Wherever a method is named below, the value is a machine-learned estimate of what it would give, not a calculation or measurement. Some random noise has been added.

Going by ML-predicted r2SCAN, the dopant segregation energy (best interface site relative to the semiconductor interior, negative if the interface is preferred) for a single Cu interstitial at the interface of Si(001) with an overlayer of amorphous Tb2O3 (remark: an idealized interface; a learned potential made the glass) should be about -1.18 eV.
ML-predicted r2SCAN predicts the segregation energy for Ni at an interstitial site at the boundary between Si(001) and a film of amorphous Nb2O5 (remark: an idealized interface; a learned potential made the glass) to be about -1.2 eV.
The table lists the ML-predicted r2SCAN segregation energy (energy change on moving the dopant from inside the semiconductor to its most stable interface site) for substitutional Be on the Si site where TiSb meets Si(001) (remark: an idealized interface) as about -1.7 eV.
ML-predicted r2SCAN puts the dopant segregation energy (positive if the dopant prefers the semiconductor interior to every interface site) for the F interstitial at the interface between Be and Si(110) (remark: an idealized interface) at -1.3 eV.
System: the ScCu2Ga/Ge(001) interface with H at an interstitial site (remark: an idealized interface); functional: ML-predicted r2SCAN; interfacial segregation energy (energy at the preferred interface site, taking the semiconductor interior as zero): -1.1 eV.
In this work, the bulk-to-interface transfer energy (dopant energy at the best interface site minus that in the semiconductor) for an interstitial O atom in the interfacial region of amorphous TaYO4/Si(001) (remark: an idealized interface; a learned potential made the glass) at the ML-predicted r2SCAN level is -1.22 eV.
The table lists the ML-predicted r2SCAN segregation energy (dopant energy at the best interface site minus that inside the semiconductor) for an extra W atom between lattice sites sitting between the Sc3In film and the Si(110) surface (remark: an idealized interface) as -2.0 eV.
In the ML-predicted r2SCAN description of one Sn atom in place of a host Si atom located at the Si(001)/Ni3Ge boundary (remark: an idealized interface), the segregation energy per atom (most stable interface position minus a position inside the semiconductor) is -0.51 eV.
Q: What is the ML-predicted r2SCAN segregation energy (negative when the best interface site is more stable than a site inside the semiconductor) for a single As atom replacing Si where ErPt3 (relaxed from COD 1524324) meets SiGe(001) (remark: an idealized interface)? A: -0.77 eV.
The entry for one S atom in place of a host Si atom where La meets SiGe(110) (remark: an idealized interface) records the ML-predicted r2SCAN interfacial segregation energy as -3.90 eV.
At the ML-predicted r2SCAN level, the dopant segregation energy (best interface site relative to the semiconductor interior, negative if the interface is preferred) for a substitutional Be atom at the Si(001) face beneath a layer of CaGe (CrB type) (remark: an idealized interface) is -1.0 eV.
At the ML-predicted r2SCAN level, the best-site segregation energy (interface minus semiconductor interior) for one In atom in place of a host Si atom placed at the Cr-on-Si(111) interface (remark: an idealized interface) is -1.45 eV.
Note on one Zr atom in an interstitial position at the Ge(111) face beneath a layer of TaGe2 (remark: an idealized interface): interface segregation energy (referenced to the dopant inside the semiconductor, negative if the best interface site attracts it) with ML-predicted r2SCAN is -2.7 eV.
The entry for an interface between Pb (fcc) and Si(111) containing the Zr interstitial (remark: an idealized interface) records the ML-predicted r2SCAN bulk-to-interface transfer energy (dopant energy at the best interface site minus that in the semiconductor) as -2.1 eV.
